Rough figures, taken from calculations and perturbed at random.

Next is V_Si-P_Si in β-Si3N4 (remark: the host may rearrange around P_Si–v_Si(+1); the host may rearrange around P_Si–v_Si(0); P_Si–v_Si can rearrange into a lower defect), where approximate DFT-HSE06 puts the (1+/0) CTL above the VBM at about -0.27 eV.
Q: What is the approximate DFT-r2SCAN (1+/0) CTL above the VBM for Zn_In-Hf_In in bixbyite In2O3 (Ia-3)? A: about 0.47 eV.
The entry for P on Si's site next to interstitial F in α-quartz SiO2 (P3221) (remark: P_Si–F_i(0) is lower with its parts further apart; the host may rearrange around P_Si–F_i(-2)) records the approximate DFT-r2SCAN (0/2-) CTL above the VBM as 5.38 eV.
Q: What is the approximate DFT-HSE06 (1+/0) CTL above the VBM for La_Zr-La_Hf in ZrHfO4 (Pc, ordered alloy structure) (remark: the host may rearrange around La_Hf–La_Zr(+1))? A: 0.9 eV.
Approximate DFT-r2SCAN | V_Si-Al_Si in 4H-SiC (remark: Al_Si–v_Si(0) can rearrange into a lower defect; Al_Si–v_Si(-1) can rearrange into a lower defect; Al_Si–v_Si can rearrange into a lower defect) | (0/1-) CTL above the VBM | 0.10 eV
The table lists the approximate DFT-r2SCAN (0/1-) CTL above the VBM for N_O-Al_Y in cubic Y2O3 (Ia-3) as about 2.1 eV.
According to approximate PBE0, the (4+/3+) CTL above the VBM for N on O's site next to Sr on Hf's site in monoclinic HfO2 (P21/c) (remark: the host may rearrange around N_O–Sr_Hf(+4); N_O–Sr_Hf(+4) may not be converged) equals about 1.0 eV.
We consider O_i-O_i in α-quartz SiO2, for which the approximate PBE0 (0/1-) CTL above the VBM is about 4.3 eV.
Approximate PBE0 | Y_Hf-Al_Zr in ZrHfO4 (Pc, ordered alloy structure) | (0/2-) CTL above the VBM | 1.51 eV
Modelling Cl on C's site next to interstitial C in 4H-SiC (P63mc) (remark: Cl_C–C_i(+1) has rearranged away from the named sites; Cl_C–C_i(0) has rearranged away from the named sites) with approximate DFT-r2SCAN, one finds that the (1+/0) CTL above the VBM is about 1.90 eV.
Result for Si_Hf-C_O in ferroelectric orthorhombic HfO2 (remark: some electrons of C_O–Si_Hf(-4) may be the host's own), approximate DFT-r2SCAN level, (2-/4-) CTL above the VBM: 4.5 eV.
Question: For Ta on Hf's site next to interstitial N in monoclinic HfO2 (P21/c) (remark: Ta_Hf–N_i(-2) can rearrange into a lower defect; Ta_Hf–N_i can rearrange into a lower defect), what is the (0/2-) CTL above the VBM in approximate DFT-r2SCAN? Answer: 2.7 eV.
Within the approximate DFT-HSE06 approximation, the (1+/0) CTL above the VBM for Ti_Mg-Na_Mg in MgO takes the value 3.44 eV.
Note on V_O-V_O in zircon (ZrSiO4): (2-/3-) CTL above the VBM with approximate PBE0 is 6.07 eV.
Evaluating the (0/1-) CTL above the VBM for Al_C-Al_C in diamond (C) with approximate DFT-HSE06 gives 4.21 eV.
With exchange and correlation described by approximate DFT-r2SCAN, the (1-/2-) CTL above the VBM for V_In-S_As in CuAu-type GaInAs2 (ordered alloy structure) is about 0.7 eV.
